Surrogate-model predictions

At the surrogate HSE06 hybrid DFT level, a defect pair of Mn at an interstitial site and a Ta atom occupying a Hf lattice site in baddeleyite-type HfO2 shows a pair binding energy (Ta_Hf^{0} + Mn_i^{-} ⇌ (Ta_Hf–Mn_i)^{-}, > 0 is attractive) of 0.47 eV. At the ML-estimated HSE06 hybrid DFT level, a defect pair of a P atom occupying a B lattice site and an In atom occupying a B lattice site in cubic BAs shows a pair binding energy (neutral defects, > 0 is attractive) of 0.09 eV. According to ML-estimated HSE06 hybrid DFT, a defect pair of C at an interstitial site and a Ca atom occupying a Ga lattice site in GaN has a pair binding energy (EF at the VBM, > 0 is attractive) of 1.1 eV. According to ML-HSE06 hybrid DFT, a defect pair of Cr at an interstitial site and an As substitutional in Si has a pair binding energy (As_Si^{+} + Cr_i^{0} ⇌ (As_Si–Cr_i)^{+}, > 0 is attractive) of 0.11 eV. According to ML-estimated HSE06 hybrid DFT, a defect pair of a Nb atom occupying an In lattice site and a F atom occupying an O lattice site in InGaZnO4 (P2/m, no. 10) (ordered arrangement of the alloy atoms) has a pair binding energy (EF at the CBM, > 0 is attractive) of -0.61 eV. According to ML-estimated HSE06 hybrid DFT, a defect pair of a N atom occupying a P lattice site and an As atom occupying an In lattice site in InP has a pair binding energy (neutral defects, > 0 is attractive) of 0.62 eV. According to surrogate HSE06 hybrid DFT, a defect pair of a Sr atom occupying a Hf lattice site and a Nb atom occupying a Si lattice site in HfSiO4 (I41/amd, no. 141) has a pair binding energy (Nb_Si^{-} + Sr_Hf^{2-} ⇌ (Nb_Si–Sr_Hf)^{3-}, > 0 is attractive) of -0.34 eV. According to estimated HSE06 hybrid DFT, a defect pair of a Hf atom occupying a Sc lattice site and a C atom occupying an O lattice site in cubic Sc2O3 (Ia-3, no. 206) has a pair binding energy (C_O^{6+} + Hf_Sc^{+} ⇌ (C_O–Hf_Sc)^{7+}, > 0 is attractive) of -1.74 eV. According to surrogate HSE06 hybrid DFT, a defect pair of a Na atom occupying a Si lattice site and a C atom occupying a N lattice site in beta-Si3N4 has a pair binding energy (neutral defects, > 0 is attractive) of 2.69 eV. According to surrogate HSE06 hybrid DFT, a defect pair of Mn at an interstitial site and a Cl atom occupying a C lattice site in 4H-SiC has a pair binding energy (EF at the CBM, > 0 is attractive) of 1.36 eV. At the estimated HSE06 hybrid DFT level, a defect pair of a Ti atom occupying a Be lattice site and a Hf atom occupying a Be lattice site in wurtzite BeO shows a pair binding energy (Hf_Be^{+} + Ti_Be^{0} ⇌ (Hf_Be–Ti_Be)^{+}, > 0 is attractive) of 1.31 eV. At the ML-estimated HSE06 hybrid DFT level, Al on Ge's site next to Ba on Ge's site in rutile GeO2 (P42/mnm) shows a pair binding energy (Al_Ge^{-} + Ba_Ge^{2+} ⇌ (Al_Ge–Ba_Ge)^{+}, > 0 is attractive) of 1.24 eV. At the ML-HSE06 hybrid DFT level, Ba on Sn's site next to Ga on Sn's site in alpha-SnO (P4/nmm) shows a pair binding energy (neutral defects, > 0 is attractive) of 0.18 eV. At the ML-estimated HSE06 hybrid DFT level, a defect pair of F at an interstitial site and a Fe atom occupying a Si lattice site in zircon (ZrSiO4) shows a pair binding energy (Fe_Si^{+} + F_i^{0} ⇌ (Fe_Si–F_i)^{+}, > 0 is attractive) of 0.88 eV. According to estimated HSE06 hybrid DFT, Al on C's site next to interstitial Mn in C (Fd-3m) has a pair binding energy (Al_C^{0} + Mn_i^{2+} ⇌ (Al_C–Mn_i)^{2+}, > 0 is attractive) of 2.46 eV. At the ML-HSE06 hybrid DFT level, a defect pair of Cl at an interstitial site and a Re atom occupying an Al lattice site in alpha-Al2O3 (R-3c, no. 167) shows a pair binding energy (Re_Al^{4+} + Cl_i^{+} ⇌ (Re_Al–Cl_i)^{5+}, > 0 is attractive) of -1.61 eV. According to ML-estimated HSE06 hybrid DFT, a defect pair of Na at an interstitial site and a missing O atom in α-quartz SiO2 has a pair binding energy (V_O^{2+} + Na_i^{+} ⇌ (V_O–Na_i)^{3+}, > 0 is attractive) of -1.63 eV. At the ML-estimated HSE06 hybrid DFT level, a defect pair of a Fe atom occupying an In lattice site and an Al atom occupying an In lattice site in bixbyite In2O3 (Ia-3, no. 206) shows a pair binding energy (neutral defects, > 0 is attractive) of -0.01 eV. At the surrogate HSE06 hybrid DFT level, S on N's site next to W on Si's site in Si2N2O (Cmc21) shows a pair binding energy (S_N^{+} + W_Si^{2+} ⇌ (S_N–W_Si)^{3+}, > 0 is attractive) of -1.42 eV. According to surrogate HSE06 hybrid DFT, a defect pair of a Ti atom occupying a Hf lattice site and a Re atom occupying a Zr lattice site in ordered Hf0.5Zr0.5O2 (Pc, no. 7) (ordered arrangement of the alloy atoms) has a pair binding energy (EF at the CBM, > 0 is attractive) of -0.76 eV. At the ML-predicted HSE06 hybrid DFT level, Re on Ga's site next to a vacancy of In in CuAu-I ordered InGaAs2 (P-4m2) (an ordered alloy) shows a pair binding energy (Re_Ga^{+} + V_In^{-} ⇌ (Re_Ga–V_In)^{0}, > 0 is attractive) of 0.88 eV. According to ML-estimated HSE06 hybrid DFT, a defect pair of a Te substitutional and a C substitutional in Ge has a pair binding energy (C_Ge^{0} + Te_Ge^{2+} ⇌ (C_Ge–Te_Ge)^{2+}, > 0 is attractive) of -0.21 eV. At the surrogate HSE06 hybrid DFT level, a defect pair of N at an interstitial site and Cu at an interstitial site in monoclinic ZrO2 shows a pair binding energy (Fermi level at the host's own trapped hole's level, > 0 is attractive) of -1.01 eV.